Q: What does ML-r²SCAN with hybrid band edges give for the a-CaMgO$_{2}$/GaN heterojunction (remark: a learned potential made the glass; this method failed a lab check)?
A: The electron barrier is 1.00 eV.

Q: What does ML-r²SCAN with hybrid band edges give for the a-Ge$_{0.6}$Hf$_{0.4}$O$_{2}$/Ge heterojunction (remark: a learned potential made the glass; this method failed a lab check)?
A: The electron barrier is 1.93 eV.

Q: What does ML-r²SCAN with hybrid band edges give for amorphous Be0.8Ba0.2O1 on Ge (remark: a learned potential made the glass; this method failed a lab check)?
A: The electron barrier is 3.30 eV.

Q: What does ML-r²SCAN with hybrid band edges give for the a-Hf$_{0.6}$Pr$_{0.4}$O$_{1.71}$N$_{0.19}$/1L WSe$_{2}$ heterojunction (remark: a learned potential made the glass; this method failed a lab check; 4f levels left out)?
A: The electron barrier is 2.37 eV.

Task: estimate the ML-r²SCAN with hybrid band edges result for the a-Sr$_{0.6}$La$_{0.4}$O$_{0.87}$N$_{0.22}$/Si heterojunction (remark: a learned potential made the glass; this method failed a lab check).
Answer: electron barrier 0.50 eV

Task: estimate the ML-r²SCAN with hybrid band edges result for the a-Sr$_{0.5}$Sc$_{0.5}$O$_{1.5}$I$_{0.17}$/GaN heterojunction (remark: a learned potential made the glass; this method failed a lab check).
Answer: electron barrier 1.76 eV

Task: estimate the ML-r²SCAN with hybrid band edges result for amorphous Y0.7Ti0.3O1.41N0.16 on 4H-SiC (remark: a learned potential made the glass; this method failed a lab check).
Answer: electron barrier -0.12 eV

Q: What does ML-r²SCAN with hybrid band edges give for the a-Ga$_{2}$Ba$_{2}$O$_{5}$/GaN heterojunction (remark: a learned potential made the glass; this method failed a lab check)?
A: The electron barrier is 1.19 eV.

Task: estimate the ML-r²SCAN with hybrid band edges result for the a-P$_{0.8}$Si$_{0.2}$O$_{1.75}$N$_{0.44}$/SiGe heterojunction (remark: a learned potential made the glass; this method failed a lab check).
Answer: electron barrier 3.86 eV

Q: What does ML-r²SCAN with hybrid band edges give for the a-SrZrO$_{3}$/1L WS$_{2}$ heterojunction (remark: a learned potential made the glass; this method failed a lab check)?
A: The electron barrier is 3.16 eV.

Task: estimate the ML-r²SCAN with hybrid band edges result for amorphous La0.8Zr0.2O1.37N0.15 on 4H-SiC (remark: a learned potential made the glass; this method failed a lab check).
Answer: electron barrier 0.17 eV

Task: estimate the ML-r²SCAN with hybrid band edges result for the a-Hf$_{0.7}$Al$_{0.3}$O$_{1.85}$/GaN heterojunction (remark: a learned potential made the glass; this method failed a lab check).
Answer: electron barrier 2.11 eV